These calculated values have been blurred a little, so none is exact.

With the approximate DFT (r2SCAN) functional, the interfacial segregation energy relative to bulk Si$_{0.25}$Ge$_{0.75}$ for Cu as an interstitial at the interface of Ge on Si0.25Ge0.75(001) (0.79×10¹⁴ per cm²) (remark: another sort of site lies lower; the alloy is an ordered stand-in) works out to about -0.01 eV.
Method: approximate DFT (r2SCAN); property: interfacial segregation energy relative to bulk InP; structure: N replacing As or P at the interface of In$_{0.5}$Al$_{0.5}$As grown on InP(001) (0.72 × 10¹⁴ atoms per square centimeter); value: -0.28 eV.
For interstitial Cl at the In$_{0.25}$Ga$_{0.75}$N/GaN(0001) interface (2.85 × 10¹⁴ atoms per square centimeter), we find the approximate hybrid DFT (HSE06) interfacial segregation energy relative to bulk In$_{0.25}$Ga$_{0.75}$N to be -0.3 eV.
The table lists the approximate DFT (r2SCAN) interfacial segregation energy relative to bulk AlN for the Se-on-N substitutional defect at the interface of AlN on (0001)-oriented GaN (2.85 × 10¹⁴ atoms per square centimeter) as about -0.8 eV.
Here the interfacial segregation energy relative to bulk In$_{0.25}$Ga$_{0.75}$N for Be replacing Ga or In at the interface of In$_{0.25}$Ga$_{0.75}$N grown on GaN(0001) (0.95 × 10¹⁴ atoms per square centimeter) is given by approximate DFT (r2SCAN) as about 0.2 eV.
What does approximate DFT (r2SCAN) give for the interfacial segregation energy relative to bulk In$_{0.25}$Ga$_{0.75}$N of interstitial H at the In$_{0.25}$Ga$_{0.75}$N/GaN(0001) interface (0.95 × 10¹⁴ atoms per square centimeter)? -0.1 eV.
In the approximate DFT (r2SCAN) description of the Si-on-Si$_{0.75}$Ge$_{0.25}$(001) heterojunction with Tl incorporated on an interfacial Ge or Si lattice site (0.83 × 10¹⁴ atoms per square centimeter) (remark: the alloy is an ordered stand-in), the interfacial segregation energy relative to bulk Si$_{0.75}$Ge$_{0.25}$ is 0.03 eV.
Going by approximate DFT (r2SCAN), the impurity energy at the interface relative to the Si interior for carbon occupying Ge or Si lattice sites at the interface of germanium on (001)-oriented silicon (1.69 × 10¹⁴ atoms per square centimeter) should be about -0.1 eV.
With approximate hybrid DFT (HSE06), the impurity energy at the interface relative to the Si interior for antimony occupying Ge or Si lattice sites at the interface of germanium on (110)-oriented silicon (1.59 × 10¹⁴ atoms per square centimeter) is 0.01 eV.
In the case of the Si-on-Si$_{0.75}$Ge$_{0.25}$(001) heterojunction with B incorporated on an interfacial Ge or Si lattice site (1.66 × 10¹⁴ atoms per square centimeter) (remark: the alloy is an ordered stand-in), the impurity energy at the interface relative to the Si interior from approximate hybrid DFT (HSE06) is about -0.07 eV.
This section concerns the Si$_{0.5}$Ge$_{0.5}$/Ge(001) heterojunction with an interfacial Ge or Si atom replaced by C (1.55 × 10¹⁴ atoms per square centimeter) (remark: the alloy is an ordered stand-in), whose impurity energy at the interface relative to the Ge interior in approximate DFT (r2SCAN) is -0.19 eV.
The impurity energy at the interface relative to the Ge interior that approximate DFT (r2SCAN) assigns to nitrogen occupying Ge or Si lattice sites at the interface of germanium on (111)-oriented silicon (1.95 × 10¹⁴ atoms per square centimeter) (remark: another sort of site lies lower) is about -0.59 eV.
